Estimated by a model fitted to DFT

We ran ML-r2SCAN+rVV10 on ZrC (100) [Fm-3m] grown on Pt (110) [Fm-3m] and found that its work of separation is 3.7 J/m². We ran ML-r2SCAN+rVV10 on NdHg (110) [Pm-3m] grown on MoP (10-10) [P-6m2] and found that its work of separation is 2.4 J/m². We ran ML-r2SCAN+rVV10 on the Os (0001)/B-terminated Ta$_2$B (001) interface (remark: this method has passed no lab check, and failed one on pairs that react) and found that its work of separation is 5.7 J/m². When BaNb$_7$O$_9$ (001) [P4/mmm] grown on AlGaAs$_2$ (100) [P-4m2] [zincblende (110)] is calculated with ML-r2SCAN+rVV10 (remark: this method failed a lab check: work of separation), the work of separation is 0.7 J/m². When Cu (110) [Fm-3m] grown on Cr$_5$B$_3$ (101) [I4/mcm] is calculated with ML-r2SCAN+rVV10, the work of separation is 4.1 J/m². We ran ML-r2SCAN+rVV10 on TiAl$_3$ (101) [I4/mmm] grown on NbAs$_2$ (20-1) [C2/m] and found that its work of separation is 2.8 J/m². When NbTe$_4$ (110) [P4/mcc] grown on BAsO$_4$ (100) [I-4] is calculated with ML-r2SCAN+rVV10 (remark: this method failed a lab check: work of separation), the work of separation is 0.2 J/m². When YPd$_3$ (110) [Pm-3m] grown on Pt (100) [Fm-3m] is calculated with ML-r2SCAN+rVV10, the work of separation is 3.9 J/m². When Mo$_3$Ga (110) [Pm-3n] grown on PrCd (111) [Pm-3m] is calculated with ML-r2SCAN+rVV10, the work of separation is 3.2 J/m². When MoP (10-11) [P-6m2] grown on SrGa$_4$ (101) [I4/mmm] is calculated with ML-r2SCAN+rVV10, the work of separation is 2.8 J/m². When HfS$_2$ (0001) [P-3m1] grown on ZnCl$_2$ (100) [Pna2$_1$] is calculated with ML-r2SCAN+rVV10, the work of separation is 0.3 J/m². When InP (110) [F-43m] grown on LiZnN (110) [F-43m] is calculated with ML-r2SCAN+rVV10, the work of separation is 1 J/m². When P63/mmc PtSn(10-11) on I41/amd ZrSiO4(100) is calculated with ML-r2SCAN+rVV10 (remark: this method failed a lab check: work of separation), the work of separation is 0.7 J/m². We ran ML-r2SCAN+rVV10 on ZrSiS (001) [P4/nmm] grown on Bi$_2$MgO$_6$ (100) [P4$_2$/mnm] (remark: this method failed a lab check: work of separation) and found that its work of separation is 1.3 J/m². When Fm-3m Ca(110) on P6222 NbGe2(10-10) is calculated with ML-r2SCAN+rVV10, the work of separation is 2.4 J/m². We ran ML-r2SCAN+rVV10 on the La (111)/LaOCl (001) interface (remark: this method failed a lab check: a work of adhesion's change between two substrates) and found that its work of separation is 0.6 J/m². When CuPd(110) on Mo-ended SrMoO3(001) (cubic perovskite structure) is calculated with ML-r2SCAN+rVV10 (remark: this method has passed no lab check, and failed one on pairs that react), the work of separation is 2 J/m². We ran ML-r2SCAN+rVV10 on Ir (110) [Fm-3m] grown on SnSe (100) [Pnma] (remark: this method failed a lab check: work of separation) and found that its work of separation is 2.4 J/m². When CoSi$_2$ (110) [Fm-3m] grown on PdGa (100) [P2$_1$3] is calculated with ML-r2SCAN+rVV10, the work of separation is 2.5 J/m². When Ru (10-11) [P6$_3$/mmc] grown on SrGa$_4$O$_7$ (100) [C2/c] is calculated with ML-r2SCAN+rVV10 (remark: this method failed a lab check: work of separation), the work of separation is 2.5 J/m². We ran ML-r2SCAN+rVV10 on Nb (100) [Im-3m] grown on Ni$_3$B (001) [Pnma] and found that its work of separation is 5.2 J/m². When Ir (100) [Fm-3m] grown on TaSb$_2$ (10-1) [C2/m] is calculated with ML-r2SCAN+rVV10, the work of separation is 3.2 J/m². When Cu$_3$Sn (001) [Pmmn] grown on LaVO$_4$ (010) [P2$_1$/c] is calculated with ML-r2SCAN+rVV10 (remark: this method failed a lab check: work of separation), the work of separation is 0.5 J/m². When V$_3$Sb (100) [Pm-3n] grown on NiSb (0001) [P6$_3$/mmc] is calculated with ML-r2SCAN+rVV10, the work of separation is 3.9 J/m².